Estimates for ideal, clean interfaces

compound; method; remark; result
Y₃Ge₅(001) [Fdd2]/Ag(100) [Fm-3m]; estimated r²SCAN+rVV10; -; separation work 2.12 J m-2
GaN(111)A [F-43m]/HfO₂(111) [Fm-3m]; estimated r²SCAN+rVV10; -; separation work 1.93 J m-2
Pm-3m AuZn(100) on Pm-3m MgAg(100); estimated r²SCAN+rVV10; -; separation work 2.64 J m-2
Rh(001) on N-ended MoN(11−20) (δ-MoN structure); estimated r²SCAN+rVV10; this method has passed no lab check, and failed one on pairs that react; ideal work of separation (W_sep) 2.82 J m-2
Pm-3m YAg(111) on P63/mmc Zr(10-11); estimated r²SCAN+rVV10; -; separation work 2.58 J m-2
LuIr₂(111) [Fd-3m]/LaAlO₃(0001) [R-3c]; estimated r²SCAN+rVV10; this method failed a lab check: work of separation; separation work 1.9 J m-2
Pm-3m VIr3(100) on P-3m1 Ti2O(0001); estimated r²SCAN+rVV10; -; separation work 6.79 J m-2
HfRu(111) [Pm-3m]/V₃B₂(110) [P4/mbm]; estimated r²SCAN+rVV10; -; separation work 5.19 J m-2
SrCuAs(0001) [P6₃/mmc]/Bi₂Te₂Se(0001) [R-3m]; estimated r²SCAN+rVV10; -; separation work 0.82 J m-2
Ti₂C(111) [Fd-3m]/Nb₂GaC(0001) [P6₃/mmc]; estimated r²SCAN+rVV10; -; separation work 5.66 J m-2
P63/mmc WSe2(0001) on Cmcm InVO4(010); estimated r²SCAN+rVV10; -; separation work 0.38 J m-2
Fm-3m Ag(100) on P21/c MoO2(10-1); estimated r²SCAN+rVV10; -; separation work 0.94 J m-2
P-6m2 WC(11-20) on Pnma YScO3(100); estimated r²SCAN+rVV10; this method failed a lab check: work of separation; separation work 1.79 J m-2
InGaAs₂(100) [P-4m2] [zincblende (110)]/Cu₂O(110) [Pn-3m]; estimated r²SCAN+rVV10; -; separation work 1.43 J m-2
Ga(111) [Cmce]/IrO₂(110) [P4₂/mnm]; estimated r²SCAN+rVV10; -; separation work 2.67 J m-2
ScPd₃(111) [Pm-3m]/In(110) [I4/mmm]; estimated r²SCAN+rVV10; -; separation work 2.45 J m-2
W(100) [Im-3m]/AlF₃(01-12) [R-3c]; estimated r²SCAN+rVV10; this method failed a lab check: work of separation; separation work 0.89 J m-2
interface between Os(0001) and KCl(110); estimated r²SCAN+rVV10; this method failed a lab check: a work of adhesion's change between two substrates; ideal work of separation (W_sep) 0.58 J m-2
TaC(100) [Fm-3m]/BaSe(100) [Fm-3m]; estimated r²SCAN+rVV10; this method failed a lab check: work of separation; separation work 0.7 J m-2
P21/m TaSe3(10-2) on P-62m Pt2Ge(10-10); estimated r²SCAN+rVV10; -; separation work 1.26 J m-2
LaSb(100) [Fm-3m]/Mg₂SiO₄(100) [Pnma]; estimated r²SCAN+rVV10; this method failed a lab check: work of separation; separation work 1.04 J m-2
Ta(100) [Im-3m]/KCl(100) [Fm-3m]; estimated r²SCAN+rVV10; this method failed a lab check: work of separation; separation work 0.43 J m-2
PdHg(101) [P4/mmm]/CdZnTe₂(001) [P-4m2] [zincblende (100)]; estimated r²SCAN+rVV10; this method failed a lab check: work of separation; separation work 0.8 J m-2
Pm-3m PaIr3(111) on P-62m Pd2Si(11-21); estimated r²SCAN+rVV10; -; separation work 3.66 J m-2
Mo₃Si(111) [Pm-3n]/Ti₂InN(0001) [P6₃/mmc]; estimated r²SCAN+rVV10; -; separation work 4.43 J m-2
LaRu₂(100) [Fd-3m]/LaPb₃(100) [Pm-3m]; estimated r²SCAN+rVV10; -; separation work 1.98 J m-2
Fm-3m Al(100) on P63/mmc Hf(10-10); estimated r²SCAN+rVV10; -; separation work 3.24 J m-2
PbZrO₃(001) [Pbam]/CaNb₂O₄(100) [Pbcm]; estimated r²SCAN+rVV10; -; separation work 1.37 J m-2
NbGa₃(001) [I4/mmm]/Cu₂ZnSiTe₄(001) [I-42m]; estimated r²SCAN+rVV10; this method failed a lab check: work of separation; separation work 1.33 J m-2
IrO₂(101) [P4₂/mnm]/Tc(10-10) [P6₃/mmc]; estimated r²SCAN+rVV10; -; separation work 4.36 J m-2
LaPb₃(110) [Pm-3m]/LaPt₂(111) [Fd-3m]; estimated r²SCAN+rVV10; -; separation work 2.22 J m-2
CuZn(110) on Hf-ended HfB2(0001) (aluminium diboride structure); estimated r²SCAN+rVV10; this method has passed no lab check, and failed one on pairs that react; ideal work of separation (W_sep) 3.82 J m-2